Predictions of a model fitted to DFT for real and hypothetical materials (not first-principles results)

[ML-r2SCAN+U] NpMoO3 (Pbcm): highest LO phonon frequency at Γ = 663 cm⁻¹
[ML-r2SCAN+rVV10 shifted to the HSE06 gap] C20H14P4O4 (P-1): optical absorption edge at 10 μm⁻¹ (direct transitions only) = 4.52 eV
[ML-DFT-r2SCAN] Ta4Mo3 (C2/m): ε2^inter(0.75 eV) = 45.2
[ML-DFT-PBEsol] Al12Si3PtC2 (P3): net magnetic moment μ = 0.000 Bohr magnetons per atom
[ML-DFT-r2SCAN] GaGe3N5 (P21/c): cohesive energy per atom = 4.49 eV per atom
[ML-DFT-r2SCAN] In4FeBC2 (P4/nmm): fractional change in magnetic moment per fractional change in volume = 0.98
[ML-DFT-r2SCAN] ZrRh4P2 (Cmcm): unscreened free-carrier plasma energy ħω_p = 2.81 eV
[ML-DFT-r2SCAN] HSr4B3N6 (Im-3m): reflectance in the transparent region below the gap = 0.109
[ML-r2SCAN+rVV10 with HSE06 band edges] DyH2(110)/rhombohedral GeTe(11-20) Schottky contact (remark: this method failed a lab check; 4f levels left out): hole injection barrier = 0.39 eV
[ML-r2SCAN+U shifted to the HSE06 gap] CaTiNb2Co18O27 (P-1): optical birefringence at 589 nm = 0.101
[ML-DFT-r2SCAN] Ba3RaSn4F24 (R-3m): C44 = 22.0 GPa
[ML-DFT-r2SCAN] Y3Ru2In (P4/mmm): bulk modulus of elasticity = 90 GPa
[ML-DFT-r2SCAN] Mg2AuZn3 (P63/mmc) (remark: probably metallic, and in good metals electrons carry most of the heat): minimal lattice thermal conductivity (k_min) = 0.825 W/(m·K)
[ML-r2SCAN with HSE06 band edges] Na2 Te3 Ti1 (C2/m, No. 12), holmium dopant on a sodium site, in the growth limit that most favours this defect (remark: further charges may be stable): defect formation energy at the valence band maximum (q = 0) = 0.51 eV
[ML-DFT-r2SCAN] BaScTa16Ni4 (P4/nmm): minimum principal-axis bare plasma energy ħω_p,min = 1.69 eV
[ML-DFT-r2SCAN] YRuSn2 (Cmcm): absorption cross section per unit volume of a small sphere in water from 700 to 1350 nm = 5.19 μm²/μm³